These calculated values have been blurred a little, so none is exact

polar orthorhombic hafnia (Pca21, orthorhombic), lanthanum–tantalum complex (La(Hf)–Ta(Hf)) / approximate hybrid DFT (HSE06) (remark: some electrons of La_Hf–Ta_Hf(-6) may be the host's own; La_Hf–Ta_Hf(-6) may not be converged; some electrons of Ta_Hf(-5) may be the host's own; Ta_Hf(-5) may not be converged) / E_bind for (La(Hf)-Ta(Hf))′′′′′′ formed from La(Hf)′ + Ta(Hf)′′′′′ (> 0 is attractive) 0.19 eV
hafnon (hafnium silicate), hydrogen–hydrogen complex (H(i)–H(i)) / approximate hybrid DFT (HSE06) / E_bind for Fermi energy at the valence band edge (> 0 is attractive) -0.27 eV
gallium arsenide (GaAs), magnesium–vacancy complex (Mg(Ga)–V(Ga)) / approximate hybrid DFT (HSE06) (remark: Mg_Ga–v_Ga can rearrange into a lower defect; v_Ga can rearrange into a lower defect) / E_bind for (Mg(Ga)-V(Ga))′′′ formed from Mg(Ga)′ + V(Ga)′′ (> 0 is attractive) -0.42 eV
4H-silicon carbide, titanium–vacancy complex (Ti(Si)–V(C)) / approximate hybrid DFT (HSE06) / E_bind for neutral pair from neutral constituents (> 0 is attractive) 1.9 eV
anatase (titanium dioxide), niobium–hydrogen complex (Nb(Ti)–H(i)) / approximate hybrid DFT (HSE06) / E_bind for (Nb(Ti)-H(i))^{••} formed from Nb(Ti)^{•} + H(i)^{•} (> 0 is attractive) -0.36 eV
monoclinic zirconium dioxide, germanium–silicon complex (Ge(Zr)–Si(Zr)) / approximate hybrid DFT (HSE06) / E_bind for (Ge(Zr)-Si(Zr))′′ formed from Ge(Zr)′′ + Si(Zr)^{×} (> 0 is attractive) 0.54 eV
gallium nitride (GaN), carbon–gallium complex (C(N)–Ga(i)) / approximate hybrid DFT (HSE06) / E_bind for (C(N)-Ga(i))^{••} formed from C(N)′ + Ga(i)^{•••} (> 0 is attractive) 2.08 eV
IGZO (InGaZnO4) (P2/m, monoclinic), vacancy–hydrogen complex (V(Zn)–H(i)), compositionally ordered alloy / approximate hybrid DFT (HSE06) (remark: the host may rearrange around v_Zn–H_i(+2); a lower state of v_Zn–H_i(+2) may be missing; the host may rearrange around v_Zn(+1); a lower state of v_Zn(+1) may be missing) / E_bind for Fermi energy at the valence band edge (> 0 is attractive) 0.66 eV
silicon (Si), selenium–oxygen complex (Se(Si)–O(i)) / approximate hybrid DFT (HSE06) / E_bind for Fermi energy at the conduction band edge (> 0 is attractive) 0.28 eV
HZO (HfZrO4) (Pc, monoclinic), carbon–carbon complex (C(O)–C(O)), compositionally ordered alloy / approximate hybrid DFT (HSE06) (remark: a level of C_O–C_O may be missing) / E_bind for (C(O)-C(O))′′′′ formed from C(O)′′ + C(O)′′ (> 0 is attractive) -0.72 eV
beta-Ga2O3 (C2/m), In on Ga's site next to interstitial O / approximate hybrid DFT (HSE06) / E_bind for neutral pair from neutral constituents (> 0 is attractive) -0.37 eV
beta-silicon nitride (P63/m, hexagonal), nitrogen–silicon divacancy (V(N)–V(Si)) / approximate hybrid DFT (HSE06) (remark: v_Si can rearrange into a lower defect) / E_bind for (V(N)-V(Si))^{••} formed from V(N)^{••} + V(Si)^{×} (> 0 is attractive) 3.53 eV
bixbyite indium(III) oxide (Ia-3, cubic), nitrogen–titanium complex (N(O)–Ti(In)) / approximate hybrid DFT (HSE06) / E_bind for (N(O)-Ti(In))^{×} formed from N(O)′ + Ti(In)^{•} (> 0 is attractive) 0.02 eV
2H-WS2 (P63/mmc), Cl on S's site next to Re on W's site / approximate hybrid DFT (HSE06) (remark: the donor level of Re_W is probably too deep) / E_bind for (Cl(S)-Re(W))^{•} formed from Cl(S)^{•} + Re(W)^{×} (> 0 is attractive) 0.51 eV
cubic yttria (Ia-3, cubic), hafnium–vacancy complex (Hf(Y)–V(O)) / approximate hybrid DFT (HSE06) / E_bind for neutral pair from neutral constituents (> 0 is attractive) 0.42 eV
wurtzite AlN (P63mc), Mg on Al's site next to Mg on Al's site / approximate hybrid DFT (HSE06) / E_bind for neutral pair from neutral constituents (> 0 is attractive) 0.43 eV